crystal & symmetry & functional & transverse elastic wave velocity vt [km s⁻¹] \\
\hline
CaAg2Al3 & Cmmm & ML-DFT-r2SCAN & 3.21 \\
Lu2Mn2Co3Mo2C5 & P3 & ML-DFT-r2SCAN & 3.15 \\
YPd3Au2 & P6/mmm & ML-DFT-r2SCAN & 2.05 \\
Sr2Mg6In3 & P-62m & ML-DFT-r2SCAN & 2.10 \\
BaCa2Au2 & Cmc21 & ML-DFT-r2SCAN & 1.31 \\
Sc5Ir4Cu & Immm & ML-DFT-r2SCAN & 2.57 \\
Ni3Mn4Ga & P4/mmm & ML-DFT-r2SCAN & 2.99 \\
Mn3Ni20Nb6 & Fm-3m & ML-DFT-r2SCAN & 3.24 \\
Sr8CuGa2 & C2/m & ML-DFT-r2SCAN & 1.75 \\
Sc2Ni9Sb & I4/mcm & ML-DFT-r2SCAN & 3.03 \\
BaZr2Si4O13 & P-6c2 & ML-DFT-r2SCAN & 3.84 \\
AuSb & P63/mmc & ML-DFT-r2SCAN & 1.33 \\
ReO3-type scandium fluoride & - & ML-DFT-r2SCAN & 4.22 \\
magnetoplumbite-type strontium hexagallate & - & ML-DFT-r2SCAN & 3.72 \\
SrGa3(PO4)3 & Imma & ML-r²SCAN+U & 3.74 \\
Ta4ZnAlO2 & P-6m2 & ML-DFT-r2SCAN & 2.69 \\
Sc2MgGeC & P4/mmm & ML-DFT-r2SCAN & 4.81 \\
CrRh4Pt & Pmmm & ML-DFT-r2SCAN & 3.17 \\
YPd2Au & P4/mmm & ML-r²SCAN+rVV10 & 2.05 \\
Sr2SF2 & C2/m & ML-r²SCAN+rVV10 & 2.56 \\
UPdGe & Pnma & ML-DFT-r2SCAN & 2.02 \\
ZrPtGeIn & F-43m & ML-DFT-r2SCAN & 1.69 \\
Ge10H9ClO3 & P-1 & ML-r²SCAN+rVV10 & 1.66 \\
La3Si23 & P1 & ML-DFT-r2SCAN & 3.86 \\
Sc3SbN & C2/m & ML-DFT-r2SCAN & 3.37 \\
Pd6As5Se & C2/m & ML-r²SCAN+rVV10 & 1.88 \\
CaMg14NiO16 & Pmmm & ML-r²SCAN+U & 5.86 \\
La6ZnGaNi16 & Pmma & ML-DFT-r2SCAN & 2.12 \\
Ti5NbN4 & Pmmm & ML-DFT-r2SCAN & 4.85 \\
HgSiSb2 & I-42d & ML-DFT-r2SCAN & 2.03 \\
Ca8Mg2Pt & C2/m & ML-DFT-r2SCAN & 1.95 \\
Ti3NbPa4 & Pmmm & ML-DFT-r2SCAN & 1.90 \\